Estimates, from a fitted model

Columns: ML-estimated band gap [electron volts]; ML-estimated energy of formation [eV/atom]; ML-estimated modulus of compression [GPa]; ML-estimated maximum zone-centre phonon frequency [cm^-1]
NaPrS2O8 = 7.05 -2.34 63 1196
K3AsSe4 = 2.10 -0.94 16.6 292
Ga5Se3As3 = 1.60 -0.60 53 293
B3.92Ni0.08C = 1.79 -0.10 221 1513
BaY2Ti3O10 = 3.32 -3.56 139 835
Sb0.9C0.1TeRh = 0.44 -0.47 118 334
TeAg2Se3 = 1.21 -0.10 28.3 220
Y3LuTaInO10 = 4.41 -3.47 162 807
CsNiH3 (P63/mmc, #194) = 2.76 -0.20 18.1 1596
Ir3Se2ClO11 = 2.13 -0.78 61 918
Si4RuAlFe3P4 = 0.55 -0.51 159 535
Cd0.8Hg0.2S = 1.84 -0.66 59 310
Sm0.1Pr0.9ScSe3 = 1.23 -2.05 69 259
AgMgAs0.94Sb0.06S4 = 2.16 -0.56 37.0 424
K3Bi2I6Cl3 = 2.03 -1.12 14.2 216
SiYTe2.94As0.06 = 1.08 -0.88 27.4 496
Sr2CoV0.1Ta0.9O6 = 1.97 -2.86 170 861
InAs0.17P0.83 = 1.20 -0.35 66 328
Ca3GaAs3 = 1.11 -1.10 51 278
BaFe1.34Co0.45Se3 = 0.33 -1.08 34.5 291
Si2Se3 = 2.47 -0.51 18.8 580
Na0.42K0.58AsSe2 = 1.89 -0.64 17.6 279
Ti0.9Ir0.1S2 = 0.55 -1.34 49.7 389
Sr3Nd2P2S4O19 = 6.30 -2.64 68 1183
YGaSeO2 = 2.63 -2.64 100 609
H2ZrCl6 = 4.95 -1.46 8.9 1577
MnSe0.4Te8.6 = 0.64 -0.10 23.3 187
RbHgSbS3 = 2.20 -0.61 20.2 354
CaFeSi1.4Ge0.6O6 = 3.08 -2.72 120 1013
LaIn2As3Se6 = 1.22 -0.73 35.8 247
P0.8As0.2 = 0.28 -0.04 29.9 473
SB8O17 = 6.94 -2.28 32.5 1723